Machine-learning estimates, not calculations

* ZnSe (110) [F-43m] on Ca3V2O8 (201) [C2/m]: estimated r2SCAN+rVV10 work of separation 0.55 J m⁻²
* Cu (110) [Fm-3m] on RhSi (110) [P2_13]: estimated r2SCAN+rVV10 work of separation 3.03 J m⁻²
* YB6 (110) [Pm-3m] on HfO2 (110) [Fm-3m]: estimated r2SCAN+rVV10 (remark: this method failed a lab check: work of separation) work of separation 1.56 J m⁻²
* RbTbSe2 (10-14) [R-3m] on TbNiSb (110) [F-43m]: estimated r2SCAN+rVV10 work of separation 0.89 J m⁻²
* V3S (100) [I-42m] on Si (110) [Fd-3m]: estimated r2SCAN+rVV10 (remark: this method failed a lab check: work of separation) work of separation 3.14 J m⁻²
* ZrRh3 (100) [Pm-3m] on AuSn (0001) [P6_3/mmc]: estimated r2SCAN+rVV10 work of separation 3.29 J m⁻²
* NbRu (111) [P4/mmm] on TiAlN2 (001) [P4/mmm] [rock salt (100)]: estimated r2SCAN+rVV10 work of separation 3.4 J m⁻²
* In6WO12 (0001) [R-3] on CaGa2As2 (10-14) [R-3m]: estimated r2SCAN+rVV10 work of separation 0.9 J m⁻²
* I-4 Zr3Te(100) on Fm-3m RbF(100): estimated r2SCAN+rVV10 (remark: this method failed a lab check: work of separation) work of separation 0.79 J m⁻²
* Pm-3m NdCd(111) on P63/mmc Re(0001): estimated r2SCAN+rVV10 work of separation 3.2 J m⁻²
* AgBr (100) [Fm-3m] on MgSb2O6 (100) [P4_2/mnm]: estimated r2SCAN+rVV10 work of separation 0.5 J m⁻²
* HgCdTe2 (100) [P-4m2] [zincblende (110)] on Sm2O2S (01-11) [P-3m1]: estimated r2SCAN+rVV10 work of separation 0.32 J m⁻²
* Fm-3m Pt(111) on Pnma NdBO3(101): estimated r2SCAN+rVV10 (remark: this method failed a lab check: work of separation) work of separation 1.01 J m⁻²
* YPd3 (100) [Pm-3m] on Pt2Si (100) [I4/mmm]: estimated r2SCAN+rVV10 work of separation 3.23 J m⁻²
* GdSb (100) [Fm-3m] on SrS (100) [Fm-3m]: estimated r2SCAN+rVV10 (remark: this method failed a lab check: work of separation) work of separation 1.27 J m⁻²
* P-31c Ti6O(10-10) on Fm-3m LaH2(111): estimated r2SCAN+rVV10 work of separation 2.21 J m⁻²